A fitted model's guesses:

formula	space group	system	method	remark	charge-state transition level (−1/0) referenced to the VBM [eV]
kieserite (MgSO4·H2O)	-	Mg-site Li	ML-HSE06 hybrid DFT	further charges may be stable	0.86
ordered Ba0.5Sr0.5Sb	P-62m	vacant Sb site	ML-HSE06 hybrid DFT	further charges may be stable	0.51
magnesium silicon arsenide	I-42d	As-on-Si antisite	ML-HSE06 hybrid DFT	further charges may be stable	1.62
Mg3WN4	Pmn21	Cr on Mg's site	ML-HSE06 hybrid DFT	further charges may be stable	4.11
Ca2HfO4	C2/m	Hf-site Nb	ML-r2SCAN with HSE06 band edges	further charges may be stable	4.63
Bi2MnO4	P4/ncc	vacant Bi site	ML-HSE06 hybrid DFT	further charges may be stable	0.64
tetragonal double perovskite Sr2GaSbO6	-	Sr-site Ni	ML-r2SCAN with HSE06 band edges	further charges may be stable	3.19
CuAlGeS4	I-4	Cu-site Cr	ML-r2SCAN with HSE06 band edges	further charges may be stable	2.72
InAl4Sb5	Imm2	Zn on In's site	ML-r2SCAN+rVV10 with HSE06 band edges	further charges may be stable	0.01
Si2Sc2O7	Fd-3m	Si on Sc's site	ML-r2SCAN with HSE06 band edges	further charges may be stable	5.32
ordered Mg0.5Hg0.5As4	P2_1	As-site Ge	ML-r2SCAN with HSE06 band edges	further charges may be stable	0.03
FrRh2F7	C2/c	F vacancy	ML-r2SCAN with HSE06 band edges	further charges may be stable	2.50
ScAl14Cr2N17	P-1	N-on-Sc antisite	ML-HSE06 hybrid DFT	further charges may be stable	1.74
GaSiAsSe	P3m1	vacant Ga site	ML-r2SCAN+rVV10 with HSE06 band edges	further charges may be stable	0.09
Ba2GaNbO6	Fm-3m	Nb-site Fe	ML-r2SCAN with HSE06 band edges	further charges may be stable	1.60
LaRu3IrSb12	R-3	La vacancy	ML-HSE06 hybrid DFT	further charges may be stable	0.00
Cu2BeSiS4	I-42m	S-site N	ML-DD-RSH-CAM	further charges may be stable	1.18
Y4O4NI	P-3m1	vacant N site	ML-r2SCAN+rVV10 with HSE06 band edges	further charges may be stable	3.25
RuOs3Si4	R3	Si-on-Os antisite	ML-r2SCAN with HSE06 band edges	further charges may be stable	0.57
CsGeSe2	I4_1md	Ge interstitial	ML-r2SCAN+rVV10 with HSE06 band edges	further charges may be stable	1.86
Rb3NbO4	Pnma	O-site N	ML-DD-RSH-CAM	further charges may be stable	4.77
gallium(III) antimonide	P6_3mc	Sb-site C	ML-HSE06 hybrid DFT	further charges may be stable	0.04
Ca2P2S6	P2_1/c	S-site Se	ML-r2SCAN with HSE06 band edges	further charges may be stable	3.64
Na3LaY2Te6	C2/m	N on Te's site	ML-HSE06 hybrid DFT	further charges may be stable	0.09